Estimates, from a fitted model

# ML-estimated atomic volume [Å³]; ML-estimated shear modulus [GPa]; ML-estimated formation enthalpy [eV/atom]; ML-estimated thermal conductivity [W/(m K)]
Rb2HfS3: 30 13.2 -1.7 1.17
Ca2Cd2SeBr2O6: 17.6 22.6 -1.9 1.19
NdZn1.4Co0.6: 19.8 25.9 -0.33 5.6
Cu3Si (tricopper silicide): 11.9 61 -0.09 84
RbNaSe: 31 11.2 -1.3 1.27
SrNiC2O6: 11.1 42.0 -2.0 3.42
YbHO2: 10.5 55 -2.8 4.35
Sr2LuNbO6: 13.7 79 -3.4 2.62
Cs2CuSe1.4S0.6O14H12: 12.2 9.5 -1.2 1.17
Cs2Zr3BaMo8O32: 17.5 20.6 -2.5 1.94
AsKPbS4: 27 9.7 -0.57 0.86
SrYbCo4O7: 12.7 44.9 -2.0 3.63
AgS0.9C0.1: 19.9 10.2 -0.08 0.368
H8VN3O3F3: 9.2 9.8 -1.0 1.41
K4NiV2S8: 25 11.2 -1.1 1.19
KPr(TeO4)2: 14.6 38.3 -1.9 2.32
HPr2Ta3O11: 12.6 66 -3.2 1.40
GaCuRu2Cl4: 21 16.4 -0.8 1.62
TaAs2Ga16Br4: 23 21.7 -0.36 4.25
CsMnC3O3 (Fm-3m): 16.6 17.4 -1.1 2.28
Ba2MoP2O10: 14.8 27.8 -2.8 2.30
RbLuH2C2SO9: 12.9 16.7 -1.9 1.41
Ba3Be2Cu2P4: 21 41.1 -0.8 2.37
PrMg3Sb3: 29 26.4 -0.72 2.62